Surrogate-model predictions

ML-estimated DFT-HSE06 predicts that Ga on Hf's site next to Re on Zr's site in HfZrO4 (Pc) (an ordered alloy) has a binding energy Eb for Ga(Hf)′ + Re(Zr)′′ -> (Ga(Hf)–Re(Zr))′′′ (energy released on pairing) of -0.07 eV.
ML-predicted DFT-HSE06 gives the aluminum-zirconium pair (AlSi–ZrSi) in disilicon dinitride oxide (Cmc2_1) (remark: shallow levels aren't counted) a (−1/0) acceptor level above the valence band of 0.98 eV.
surrogate DFT-HSE06 predicts that the vacancy-iron pair (Vac(Si)–Fe(i)) in beta-trisilicon tetranitride (remark: shallow levels aren't counted) has a (−2/−1) double acceptor level above the valence band of 2.45 eV.
ML-estimated DFT-r2SCAN gives Pd migration by the interstitial mechanism in GaN (P63mc) (wurtzite, charge +3) a migration barrier of 1.27 eV.
surrogate DFT-HSE06 gives the copper-phosphorus pair (CuZr–PZr) in monoclinic zirconium(IV) oxide a binding energy Eb for Cu(Zr)• + P(Zr)•• -> (Cu(Zr)–P(Zr))••• (energy released on pairing) of 0.48 eV.
ML-DFT-HSE06 gives the antimony-selenium pair (SbSi–SeSi) in elemental silicon (remark: shallow levels aren't counted) a (+1/+2) double donor level above the valence band of 0.02 eV.
estimated DFT-HSE06 predicts that the sodium-carbon pair (Na(Ga)–C(i)) in gallium monoarsenide has a binding energy Eb for Na(Ga)′′ + C(i)× -> (Na(Ga)–C(i))′′ (energy released on pairing) of 0.56 eV.
ML-predicted DFT-HSE06 predicts that the arsenic-copper pair (As(O)–Cu(i)) in α-aluminum(III) oxide (R-3c) has a binding energy Eb for p-type limit, EF = Ev (energy released on pairing) of -3.13 eV.
surrogate DFT-HSE06 predicts that Ag on Hf's site next to Cd on Hf's site in HfO2 (Pca21) has a binding energy Eb for Ag(Hf)′′ + Cd(Hf)′′ -> (Ag(Hf)–Cd(Hf))′′′′ (energy released on pairing) of -0.27 eV.
ML-DFT-HSE06 gives the iron-oxygen pair (Fe(i)–O(i)) in 4H-carborundum a binding energy Eb for Fe(i)• + O(i)× -> (Fe(i)–O(i))• (energy released on pairing) of 1.02 eV.
ML-predicted DFT-HSE06 gives the phosphorus-selenium pair (PZn–SeO) in zinc monoxide a binding energy Eb for P(Zn)••• + Se(O)× -> (P(Zn)–Se(O))••• (energy released on pairing) of 0.13 eV.
surrogate DFT-HSE06 predicts that W on In's site next to interstitial Li in InGaZnO4 (P2/m) (an ordered alloy) has a binding energy Eb for neutral defects (energy released on pairing) of -0.28 eV.